These calculated values have been blurred a little, so none is exact

approximate hybrid DFT (HSE06) run on Si2N2O (Cmc21), interstitial H next to interstitial H (remark: the host may rearrange around H_i–H_i(-2)) finished: charge-state transition level (0/2−) referenced to the VBM = 5.44 eV
approximate hybrid DFT (HSE06) run on zinc oxide, Cu dopant on a Zn site next to Li in an interstitial position finished: pair binding energy (Cu_Zn^{×} + Li_i^{•} + e⁻ ⇌ (Cu_Zn-Li_i)^{×}, positive = bound) = 1.32 eV
approximate hybrid DFT (HSE06) run on baddeleyite (zirconia), Ca dopant on a Zr site next to a N dopant on an O site (remark: Ca_Zr–N_O(-1) has rearranged away from the named sites; the host may rearrange around Ca_Zr–N_O(-1)) finished: pair binding energy (Ca_Zr′′ + N_O^{•} ⇌ (Ca_Zr-N_O)′, positive = bound) = 0.86 eV
approximate hybrid DFT (HSE06) run on hafnium oxide (Pca2_1), Y dopant on a Hf site next to an O vacancy finished: charge-state transition level (−/3−) referenced to the VBM = 5.24 eV
approximate hybrid DFT (HSE06) run on boron nitride (F-43m), Be dopant on a B site next to a B vacancy (remark: Be_B–v_B(-3) may not be converged; Be_B–v_B can rearrange into a lower defect) finished: pair binding energy (Be_B′ + V_B′′ ⇌ (Be_B-V_B)′′′, positive = bound) = -1.28 eV
approximate hybrid DFT (HSE06) run on alpha-quartz silica (P3_221), B dopant on a Si site next to a C dopant on a Si site finished: charge-state transition level (0/−) referenced to the VBM = 3.22 eV
approximate hybrid DFT (HSE06) run on 4H-SiC (P63mc), As on Si's site next to Si on C's site (remark: As_Si–Si_C(+1) can rearrange into a lower defect; As_Si–Si_C can rearrange into a lower defect) finished: pair binding energy (neutral defects, positive = bound) = 0.76 eV
approximate hybrid DFT (HSE06) run on diamond cubic Si (Fd-3m), Al on Si's site next to a vacancy of Si finished: pair binding energy (neutral defects, positive = bound) = 1.62 eV
approximate hybrid DFT (HSE06) run on gallium nitride, As dopant on a N site next to a B dopant on a Ga site finished: charge-state transition level (+/0) referenced to the VBM = 0.65 eV
approximate hybrid DFT (HSE06) run on α-alumina, Hf dopant on an Al site next to an Y dopant on an Al site (remark: some electrons of Hf_Al–Y_Al(-2) may be the host's own; some electrons of Hf_Al–Y_Al(-3) may be the host's own) finished: charge-state transition level (2−/3−) under the CBM = 0.31 eV
approximate hybrid DFT (HSE06) run on diamond (carbon), substitutional B next to substitutional S finished: pair binding energy (E_F = E_v + E_g/2, positive = bound) = 2.88 eV
approximate hybrid DFT (HSE06) run on HZO (Pc), N dopant on an O site next to a W dopant on a Hf site, ordered alloy (remark: some electrons of N_O–W_Hf(-4) may be the host's own; a level of N_O–W_Hf may be missing) finished: charge-state transition level (3−/4−) referenced to the VBM = 4.95 eV
approximate hybrid DFT (HSE06) run on β-silicon nitride (P6_3/m), C dopant on a Si site next to a N vacancy (remark: C_Si–v_N can rearrange into a lower defect) finished: pair binding energy (neutral defects, positive = bound) = 3.21 eV
approximate hybrid DFT (HSE06) run on β-gallium oxide, Sn dopant on a Ga site next to H in an interstitial position finished: charge-state transition level (2+/0) referenced to the VBM = 4.46 eV
approximate hybrid DFT (HSE06) run on aluminum nitride, C dopant on a N site next to a Ga dopant on an Al site (remark: C_N–Ga_Al(+5) may not be converged) finished: charge-state transition level (5+/+) referenced to the VBM = 0.54 eV
approximate hybrid DFT (HSE06) run on CuAu-type GaInAs2, Be dopant on a Ga site next to a Be dopant on a Ga site, ordered alloy (remark: Be_Ga–Be_Ga(-2) can rearrange into a lower defect) finished: pair binding energy (Be_Ga′ + Be_Ga′ ⇌ (Be_Ga-Be_Ga)′′, positive = bound) = -0.13 eV
approximate DFT (r2SCAN) run on Y3Al5O12 (Ia-3d), Zr migration by the interstitial mechanism, garnet, charge +4 (remark: In r2SCAN a form with the displaced host atom further from the guest, or the host further rearranged, lies up to 0.2 eV below the lowest compact form) finished: migration barrier in all three dimensions = 1.89 eV